Within an ML model of the study of adsorption in HSE06+D4 (starting from r2SCAN's structures), the (213) Sr2MgCu8Sn8Au5 surface [I4/mmm] is found to have a ΔE_ads(OH) at the HSE06-D4 level of -0.91 eV.

a-Ge24Sb17Se10Te49 was studied in ML-r2SCAN+rVV10 (remark: a learned potential made the glass), where its Young's modulus (Y) equals 22.2 GPa.

amorphous Sb20Ga12Te68 was studied in ML-r2SCAN+D3 (remark: a learned potential made the glass), where its E_form equals -0.07 eV/atom.

Ca4As3 [R-3m] was studied in ML-r2SCAN, from the Fermi surface, where its ⟨ω_p⟩ equals 1.84 eV.